orthorhombic Sn2TeS3 (space group #31); ML-DFT-HSE06; predicted VBM–CBM gap: 0.90 eV
Cd3Cu2Te2O13 (space group P1); ML-DFT-HSE06; predicted VBM–CBM gap: 1.88 eV
Cu6Hg3Te5Se10 (space group P21); ML-DFT-HSE06; predicted VBM–CBM gap: 0.91 eV
monoclinic Nb2WSeS5 (space group #8); ML-DFT-HSE06; predicted VBM–CBM gap: 0.00 eV
SrNi(CN)4·5H2O (space group C2/m); ML-DFT-HSE06; predicted VBM–CBM gap: 3.81 eV
tetragonal Ac10N9H (space group #83); ML-DFT-HSE06; predicted VBM–CBM gap: 0.00 eV
trigonal NbFeOsO6 (space group #149); ML-DFT-HSE06; predicted VBM–CBM gap: 1.01 eV
tetragonal La5Zr2Zn3P3O10 (space group #129); ML-DFT-HSE06; predicted VBM–CBM gap: 1.02 eV